Machine-learning estimates, not calculations

α-quartz silicon(IV) oxide, interstitial C atom next to an Al substitutional on Si by ML-HSE06 hybrid DFT (remark: shallow levels aren't counted) => (+/0) level's depth below the conduction band minimum 4.29 eV
orthorhombic disilicon dinitride oxide in Cmc21, No. 36, P substitutional on N next to an Al substitutional on Si by ML-predicted HSE06 hybrid DFT (remark: shallow levels aren't counted) => (0/−) level's depth below the conduction band minimum 4.4 eV
anatase TiO2 in I41/amd, Be on Ti's site next to C on O's site by ML-estimated HSE06 hybrid DFT (remark: shallow levels aren't counted) => (4+/2+) level's depth below the conduction band minimum 0.94 eV
beta-Si3N4 in P63/m, Mg on Si's site next to Zn on Si's site by ML-predicted HSE06 hybrid DFT (remark: shallow levels aren't counted) => (3−/4−) level's depth below the conduction band minimum 2.79 eV
ferroelectric orthorhombic hafnium(IV) oxide, Ta substitutional on Hf next to a Fe substitutional on Hf by surrogate HSE06 hybrid DFT (remark: shallow levels aren't counted) => (5−/6−) level's depth below the conduction band minimum 0.25 eV
theta-aluminum(III) oxide, interstitial Cu atom next to a Mn substitutional on Al by ML-HSE06 hybrid DFT (remark: shallow levels aren't counted) => (3+/2+) level's depth below the conduction band minimum 5.91 eV
3C-carborundum, P substitutional on Si next to an Ag substitutional on Si by surrogate HSE06 hybrid DFT (remark: shallow levels aren't counted) => (−/2−) level's depth below the conduction band minimum 0.52 eV
zinc-blende GaP in F-43m, Ta on Ga's site next to Y on Ga's site by surrogate HSE06 hybrid DFT (remark: shallow levels aren't counted) => (2+/+) level's depth below the conduction band minimum 1.4 eV